B16H12W2O5Pb (C2/c) by ML-r²SCAN+rVV10 => hole mass 3.7 m_e
amorphous 44.2MgO–16.3Ta2O5–22.1ZrO2–17.4SiO2 (mol%) by ML-r²SCAN with HSE06's shift (remark: a learned potential made the glass; this method failed a lab check) => estimated Tauc gap 5.13 eV
L12 VIr$_{3}$(111) on top of rock-salt MgO(100) by ML-r²SCAN+rVV10 with HSE06 band edges (remark: this method failed a lab check) => electron barrier 3.58 eV
La2ScVS6 (P21/c) by ML-HSE => estimated band gap 1.83 eV